Estimates, from a fitted model

Each compound, then its ML-estimated Debye temperature [K]
Ba3Si2Se6 is 191
LaRh4Sb12 is 263
ZrB2Ni is 653
Fe3.3Ge0.92Si0.08 (P63/mmc, no. 194) is 380
CaSn12Pt4 is 187
SiBiS3 (R-3, no. 148) is 219
CdSi2Al2 is 362
VH12I3O6 is 217
Ge(AsSe2)2 is 213
beryllium phosphide Be3P2 is 751
NdZn2Bi2Se2O4 is 252
LuAlCu4 is 313
bismuth magnesium nickel antimonide Bi0.2Mg0.8Ni1.25Sb is 283
Zn0.89Cu0.11SeO3 is 318
holmium iron germanide HoFe6Ge6 is 445
ZrAs1.58Se0.3783S0.0117 (P4/nmm, no. 129) is 354
SiSbW is 391
V-Nb compound V0.3Nb0.7 is 288
potassium zinc tin selenide K2ZnSnSe4 is 183
Sc-Fe-Co compound Sc3Fe2Co3 is 380
Pb0.6Sn0.4Se0.1Te0.9 (Fm-3m, no. 225) is 180
neodymium strontium zinc oxide NdSrZnO4 is 404
Ru0.82La0.18As2 is 372
BaF3 (P63/m) is 261